Estimates for ideal, clean interfaces

orthorhombic NiSb2(010)/rhombohedral KHoS2(0001) junction | estimated r2SCAN+rVV10 (remark: this method failed a lab check: work of separation) | work per unit area to separate the interface into two free surfaces: 0.28 J/m^2
Rh(111) on MgB-ended MgB2(10−14) (aluminium diboride structure) | estimated r2SCAN+rVV10 (remark: this method has passed no lab check, and failed one on pairs that react) | reversible work per unit area to separate the interface into two free surfaces: 3.85 J/m^2
tetragonal Zr2Ni(101)/trigonal Sc2C(01-11) junction | estimated r2SCAN+rVV10 | work per unit area to separate the interface into two free surfaces: 2.59 J/m^2
monoclinic MoO2(100)/tetragonal TiAl3(101) junction | estimated r2SCAN+rVV10 | work per unit area to separate the interface into two free surfaces: 2.74 J/m^2
Im-3m W(110) on I4/mcm Ta2Ni(211) | estimated r2SCAN+rVV10 | work per unit area to separate the interface into two free surfaces: 5.43 J/m^2
hexagonal WC(10-10)/orthorhombic BaCu4S3(010) junction | estimated r2SCAN+rVV10 (remark: this method failed a lab check: work of separation) | work per unit area to separate the interface into two free surfaces: 0.88 J/m^2
Pm-3m RbHgF3(100) on F-43m InSb(110) | estimated r2SCAN+rVV10 | work per unit area to separate the interface into two free surfaces: 1.38 J/m^2
RuB2(110) (ruthenium diboride type) with a Pt(111) overlayer | estimated r2SCAN+rVV10 (remark: this method has passed no lab check, and failed one on pairs that react) | reversible work per unit area to separate the interface into two free surfaces: 4.3 J/m^2